1. rhombohedral CaNb₂CN₂ in R3m: ML-r2SCAN ρ(300 K) 75 μΩ·cm
2. orthorhombic Fe₄Ni₃Hg in Pmmn: ML-r2SCAN ρ(300 K) 8.3 μΩ·cm
3. monoclinic Co₄IrPt₄ in C2/m: ML-r2SCAN ρ(300 K) 13.2 μΩ·cm
4. orthorhombic Y₂Ga₃Bi₄S₁₂ in Fmm2: ML-PBEsol + SOC ρ(300 K) 115 μΩ·cm
5. tetragonal Sc₄ZrAg in P4/mmm: ML-r2SCAN ρ(300 K) 67 μΩ·cm
6. monoclinic Al₇Ga₄CoRh₁₂ in Cm: ML-PBEsol + SOC ρ(300 K) 13.5 μΩ·cm
7. cubic Gd₂IrHg in Fm-3m: ML-r2SCAN ρ(300 K) 31.0 μΩ·cm
8. Ti3Cr2H2 in Cmmm: ML-r2SCAN ρ(300 K) 44.6 μΩ·cm